Values estimated by a neural network (not calculations)

ML-HSE06 + SOC run on In0.5625Al0.3125Ga0.125P/Al0.125Ga0.875As heterojunction on a (001) InP substrate (remark: this method failed a lab check) finished: E_v(In0.5625Al0.3125Ga0.125P) - E_v(Al0.125Ga0.875As) = -0.6 eV
ML-HSE06 + SOC run on InN/Al0.125Ga0.875N on AlN(10−10) (remark: this method failed a lab check) finished: E_v(InN) - E_v(Al0.125Ga0.875N) = 0.9 eV
ML-HSE06 + SOC run on Zn0.1875Cd0.8125Se/In0.8125Al0.0625Ga0.125P heterojunction on a (001) In0.125Al0.875Sb substrate (remark: this method failed a lab check) finished: E_v(Zn0.1875Cd0.8125Se) - E_v(In0.8125Al0.0625Ga0.125P) = -0.5 eV
ML-HSE06 + SOC run on In0.5625Ga0.4375As/In0.1875Al0.25Ga0.5625As heterojunction on a (001) InP substrate (remark: this method failed a lab check) finished: E_v(In0.5625Ga0.4375As) - E_v(In0.1875Al0.25Ga0.5625As) = 0.0 eV
ML-HSE06 + SOC run on CdS0.9375Te0.0625/Al0.75Ga0.25As0.5625Sb0.4375 heterojunction on a (001) InP substrate (remark: this method failed a lab check) finished: E_v(CdS0.9375Te0.0625) - E_v(Al0.75Ga0.25As0.5625Sb0.4375) = -1.2 eV
ML-HSE06 + SOC run on In0.625Al0.1875Ga0.1875As/AlAs0.5625Sb0.4375 on GaSb(001) (remark: this method failed a lab check) finished: E_v(In0.625Al0.1875Ga0.1875As) - E_v(AlAs0.5625Sb0.4375) = 0.0 eV
ML-HSE06 + SOC run on In0.3125Al0.6875N/In0.125Al0.75Ga0.125N on GaN(0001) (remark: this method failed a lab check) finished: E_v(In0.3125Al0.6875N) - E_v(In0.125Al0.75Ga0.125N) = 0.3 eV
ML-HSE06 + SOC run on In0.25Al0.6875Ga0.0625As/GaAs0.8125Sb0.1875 heterojunction on a (001) GaAs substrate (remark: this method failed a lab check) finished: E_v(In0.25Al0.6875Ga0.0625As) - E_v(GaAs0.8125Sb0.1875) = -0.6 eV